Surrogate-model predictions

- SiC, +2 state of interstitially diffusing Mg, 4H: surrogate HSE06 kinetic barrier to long-range diffusion 2.48 eV
- ZrO2 (P42/nmc), mobile interstitial Cu carrying total charge 0, tetragonal: ML-predicted r2SCAN migration enthalpy 1.47 eV
- AlAs, Ru atom at an interstitial site [0], zinc-blende: ML-estimated HSE06 activation energy for migration 1.05 eV
- anatase TiO2, Be(Ti) diffusing via V(Ti) in the -6 charge state: ML-r2SCAN migration barrier 1.91 eV
- Si3N4 (P63/m), C migration by the interstitial mechanism, β-phase, charge 0: ML-estimated r2SCAN diffusion barrier 1.17 eV
- HfO2 (Pca21), Se on the O site paired with a O vacancy carrying total charge -2, polar orthorhombic: estimated HSE06 migration barrier 3.49 eV
- GeO2, C_i in the +2 charge state, α-quartz: estimated r2SCAN energy barrier for diffusion (excluding formation) 1.33 eV
- Si (Fd-3m), mobile interstitial Fe, q = +2, diamond-cubic: ML-predicted r2SCAN energy barrier for diffusion (excluding formation) 0.73 eV
- BAs, -4 state of substitutional Ca on the B sublattice diffusing with a B vacancy, zinc-blende: ML-predicted r2SCAN rate-limiting migration barrier 3.77 eV
- bixbyite Y2O3, N(i)^-1: estimated r2SCAN hopping barrier for long-range diffusion 1.45 eV
- fluorite CaF2, +4 state of Sn_int: estimated HSE06 activation energy for migration 2.59 eV
- zinc-blende ZnTe, -1 state of P interstitial: surrogate HSE06 hopping barrier for long-range diffusion 0.72 eV
- BeO (P63mc), Se_O–V_O complex [0], wurtzite: estimated r2SCAN hopping barrier for long-range diffusion 4.91 eV
- ZnSe (F-43m), Ti_i carrying total charge +4, zinc-blende: surrogate r2SCAN diffusion barrier 1.77 eV
- SiGe (F-43m), Lu migration by the interstitial mechanism, ordered zinc-blende, charge +1: estimated r2SCAN energy barrier for diffusion (excluding formation) 1.8 eV